# Learned estimates of DFT results for materials that may not exist (not first-principles results)

| formula | theory | remark | work of separation [J/m²] |
|---|---|---|---|
| thulium oxyiodide (001) with a V3B2(100) overlayer | ML-r2SCAN+rVV10 | this method failed a lab check | 0.62 |
| Fm-3m TaC(100) on Fm-3m NbC(100) | ML-r2SCAN+rVV10 | this method failed a lab check | 3.30 |
| Rb2PtS2(011) with a Pd16S7(110) overlayer | ML-r2SCAN+rVV10 | this method failed a lab check | 1.14 |
| magnesium cyanamide (11-20) with a cubic zinc sulfide (110) overlayer | ML-r2SCAN+rVV10 | this method failed a lab check | 0.70 |
| tungsten disulfide (0001) with a MgMoN2(10-12) overlayer | ML-r2SCAN+rVV10 | this method failed a lab check | 0.55 |
| bismuth triiodide (0001) with a Co2MnSi(111) overlayer | ML-r2SCAN+rVV10 | this method failed a lab check | 1.20 |
| discandium carbide (0001) with a molybdenum(100) overlayer | ML-r2SCAN+rVV10 | this method failed a lab check | 3.35 |
| copper gallium telluride (110) with a magnesium silicon nitride (100) overlayer | ML-r2SCAN+rVV10 | this method failed a lab check | 0.86 |
| tetragonal magnesium sulfide (110) with a SrZn2P2(0001) overlayer | ML-r2SCAN+rVV10 | this method failed a lab check | 0.66 |
| zinc germanium phosphide (100) with a FeNi(100) overlayer | ML-r2SCAN+rVV10 | this method failed a lab check | 2.95 |
| P4/nmm NdOCl(001) on Pm-3m TmIn3(100) | ML-r2SCAN+rVV10 | this method failed a lab check | 0.68 |
| potassium tetrachloroplatinate (201) with a TmIn3(110) overlayer | ML-r2SCAN+rVV10 | this method failed a lab check | 0.99 |
| zinc germanium phosphide (100) with an indium phosphide (110) overlayer | ML-r2SCAN+rVV10 | this method failed a lab check | 1.09 |
| Ba2ZnBi2(010) with a sodium fluoride (100) overlayer | ML-r2SCAN+rVV10 | this method failed a lab check | 0.33 |
| I4/mmm In(101) on F-43m LiZnN(110) | ML-r2SCAN+rVV10 | this method failed a lab check | 1.11 |
| nickel(111) with a Pd13Te3(100) overlayer, lattice match 2 | ML-r2SCAN+rVV10 | this method failed a lab check | 3.24 |
| zinc orthostannate (011) [spinel (111)] with a magnesium cyanamide (01-12) overlayer, lattice match 2 | ML-r2SCAN+rVV10 | this method failed a lab check | 0.96 |
| bismuth telluride (0001) with a Hf5Si3(10-10) overlayer | ML-r2SCAN+rVV10 | this method failed a lab check | 2.23 |
| Pm-3n Mo3Ge(111) on Pm-3m ErMg(111) | ML-r2SCAN+rVV10 | this method failed a lab check | 3.89 |
| hexagonal gallium nitride (10-10) with a copper gallium sulfide (110) overlayer | ML-r2SCAN+rVV10 | this method failed a lab check | 1.25 |
| zinc monoantimonide (001) with a barium orthostannate (001) overlayer | ML-r2SCAN+rVV10 | this method failed a lab check | 0.53 |
| titanium nitride (100) with a trigonal lanthanum oxide (01-11) overlayer | ML-r2SCAN+rVV10 | this method failed a lab check | 1.20 |
| F-43m SiGe(110) on I-42m Cu2ZnGeS4(110) | ML-r2SCAN+rVV10 | this method failed a lab check | 1.40 |
| F-43m LiAlGe(110) on P63/mmc InSe(0001) | ML-r2SCAN+rVV10 | this method failed a lab check | 0.32 |
| gallium phosphate (0001) with a Cu3Al(001) overlayer | ML-r2SCAN+rVV10 | this method failed a lab check | 1.82 |
| YIr2(110) with a cobalt disilicide (111) overlayer | ML-r2SCAN+rVV10 | this method failed a lab check | 4.07 |
| gadolinium niobate (010) with a strontium fluoride (110) overlayer | ML-r2SCAN+rVV10 | this method failed a lab check | 0.71 |
| AlInN2(010) [wurtzite (10-10)] with a copper(111) overlayer | ML-r2SCAN+rVV10 | this method failed a lab check | 2.22 |
| copper zinc silicon sulfide (010) with a niobium(110) overlayer | ML-r2SCAN+rVV10 | this method failed a lab check | 2.18 |
| Mn5Ge3(0001) with a thallium bismuth telluride (10-14) overlayer | ML-r2SCAN+rVV10 | this method failed a lab check | 1.39 |
| Zr3O(0001) with a vanadium(111) overlayer | ML-r2SCAN+rVV10 | this method failed a lab check | 4.21 |
| Pmc21 ScAlN2(010) [wurtzite (10-10)] on Fm-3m Cu(110), fit 4 | ML-r2SCAN+rVV10 | this method failed a lab check | 2.27 |